Values estimated by a neural network (not first-principles results)

ML-r2SCAN+D4 run on VPd₅S (space group P4/mmm, #123) finished: energy of formation = -0.3 eV/atom
ML-r2SCAN with HSE06 band edges run on TiO2 (space group C2/m), F on O's site, in the growth that favours it most (remark: further charges may be stable) finished: formation energy with Fermi level in mid gap = -1.5 eV
ML-r2SCAN+U+rVV10 run on Mn6Pb2ICl15 (space group P-3m1) finished: hole mass = 4 m_e
ML-HSE06 run on Ba₂CuHfSe₅ (space group P4mm, #99) finished: estimated band gap = 0.0 eV
ML-r2SCAN run on largely disordered Mo₃Ir on top of a-ZrO₂ (remark: a learned potential made the glass) finished: unrelaxed work of separation = 3.2 J/m²
ML-r2SCAN+rVV10 run on P4/nmm SrHCl(101) on I-4 Cu2ZnSnS4(100) (remark: this method failed a lab check) finished: work of separation = 0.5 J/m²
ML-r2SCAN+rVV10 run on CuPtTeS (space group Cc, #9), (110)-oriented surface finished: surface energy = 0.6 J/m2
ML-HSE06 run on Y₃GaO₆ (space group Cmc2₁, #36), Ga_Y (remark: further charges may be stable) finished: transition level above valence band (0/-1) = 4.5 eV
ML-r2SCAN run on Ag alloyed with Se (T = 850 K) finished: free energy of segregation to grain boundaries = -0.3 eV
ML-r2SCAN run on MoCrMnGa (space group F-43m, #216) finished: estimated band gap = 0.0 eV
ML-r2SCAN+rVV10 with HSE06 band edges run on face-centered cubic Au (111)/orthorhombic AgCu₂PS₄ (010) (remark: this method failed a lab check) finished: electron barrier = 1.5 eV
an ML model of a learned potential run on amorphous Ti55La20Mg18Si7 oxide finished: density = 4.6 g/cm³